{"compound": "Pd-Cu-Ag compound Pd4CuAg", "space_group": "P4/mmm", "method": "ML-r2SCAN", "B [GPa]": 165}
{"compound": "Zr-Sn compound ZrSn3", "space_group": "I4/mmm", "method": "ML-r2SCAN", "B [GPa]": 78}
{"compound": "scandium sodium palladium oxide ScNaPd6O8", "space_group": "P1", "method": "ML-r2SCAN", "B [GPa]": 162}
{"compound": "Y-Pt-Sn compound Y5Pt2Sn", "space_group": "I4/mmm", "method": "ML-r2SCAN", "B [GPa]": 72}
{"compound": "Hf4SePdP2", "space_group": "P4/nmm", "method": "ML-r2SCAN", "B [GPa]": 134}
{"compound": "Ni-Sn-Zn compound NiSn2Zn5", "space_group": "I4/mmm", "method": "ML-r2SCAN", "B [GPa]": 81}
{"compound": "SrYSbSe", "space_group": "I-4m2", "method": "ML-r2SCAN+rVV10", "B [GPa]": 53}
{"compound": "Ni12B3P", "space_group": "Pm", "method": "ML-r2SCAN+rVV10", "B [GPa]": 236}
{"compound": "dysprosium zinc telluride Dy6ZnTe2", "space_group": "P-62m", "method": "ML-r2SCAN+rVV10", "B [GPa]": 62}
{"compound": "Hf-Fe-Sn compound Hf5Fe4Sn10", "space_group": "P4/mbm", "method": "ML-r2SCAN", "B [GPa]": 97}
{"compound": "YbMn3As4Pd2", "space_group": "R-3m", "method": "ML-r2SCAN", "B [GPa]": 79}
{"compound": "Ca2Ti6Ga", "space_group": "P-3m1", "method": "ML-r2SCAN", "B [GPa]": 65}
{"compound": "Zn-Co-Cu-Ni compound Zn8CoCu2Ni9", "space_group": "P1", "method": "ML-r2SCAN", "B [GPa]": 168}
{"compound": "Ir-Nb-Cu compound IrNb4Cu", "space_group": "P4/mmm", "method": "ML-r2SCAN", "B [GPa]": 203}
{"compound": "yttrium platinum phosphide Y6PtP5", "space_group": "C2/m", "method": "ML-r2SCAN", "B [GPa]": 90}
{"compound": "yttrium ruthenium platinum germanide YRuPtGe2", "space_group": "I-4m2", "method": "ML-r2SCAN", "B [GPa]": 150}